Properties predicted by machine learning for materials that may not exist (not calculations)

ML-hybrid DFT (HSE06) gives RbGeH₃ [Pmn2₁] an estimated band gap of 2.8 eV. ML-hybrid DFT (HSE06) predicts that CuRhSe₂ [R3̄m] has an estimated band gap of 1.1 eV. ML-hybrid DFT (HSE06) gives MgPuBr4 [C2/c] an estimated band gap of 1.5 eV. ML-hybrid DFT (HSE06) gives FeNiMoO6 [R3m] an estimated band gap of 1.0 eV. ML-GW (G₀W₀@r²SCAN) gives Ba₁₅Al₂Te₇O₁₁ [P4/nmm] an estimated band gap of 3.1 eV. ML-hybrid DFT (HSE06) gives Ba₂Ni₂CuO₅ [I4̄m2] an estimated band gap of 2.5 eV. ML-HSEsol predicts that CaY2Se2S2 [Pnma] has an estimated band gap of 2.2 eV. ML-hybrid DFT (HSE06) predicts that FeW(O2)F5 [P21/c] has an estimated band gap of 4.5 eV. ML-GW (G₀W₀@HSE06) predicts that CuCdInS₃ [Cm] has an estimated band gap of 1.1 eV. ML-hybrid DFT (HSE06) predicts that KRb₂Tl₃Ag₃Br₃Cl₆ [P1] has an estimated band gap of 3.5 eV. ML-hybrid DFT (HSE06) predicts that Sr6AsP3 [Ia-3] has an estimated band gap of 1.7 eV. ML-hybrid DFT (HSE06) gives Gd₂W₂O₉ [P4̄2₁c] an estimated band gap of 4.6 eV. ML-hybrid DFT (HSE06) gives TiZrSn2O8 [I-4m2] an estimated band gap of 4.2 eV. ML-hybrid DFT (HSE06) gives Lu₂ScH₉O₉ [R3] an estimated band gap of 6.5 eV. ML-hybrid DFT (HSE06) predicts that RbAgTcCl₆ [P3̄1c] has an estimated band gap of 2.7 eV. ML-hybrid DFT (HSE06) gives BeSnO3 [P21/c] an estimated band gap of 4.3 eV.